Estimates, from a fitted model

For each compound: ML-estimated direct energy gap [eV]; ML-estimated static dielectric constant; ML-estimated enthalpy of formation ΔH_f [eV atom⁻¹]
LaEu8NbBr12O6 | 2.0, 10.3, -2.73
Cr0.58Co0.324Mn0.036Se2 | 0.69, 16.8, -0.51
Fe4SiC4 | 0.78, 22.9, 0.02
Ba3BeN2O | 1.5, 37.9, -1.40
BrCl2Rb | 3.9, 6.0, -1.22
Sn0.92Sb0.08S2 | 2.5, 17.4, -0.48
KNbIrRuO7 | 0.8, 23.1, -1.79
AgAl0.98Ga0.02Te2 | 2.0, 9.0, -0.43
ScH3Os3Se6 | 0.9, 13.9, -0.45
Ni3Hg2Mo3S14 | 1.5, 12.0, -0.47
SrGa2Se4 | 2.9, 9.7, -1.23
GeS0.91Se0.09 | 1.6, 20.2, -0.34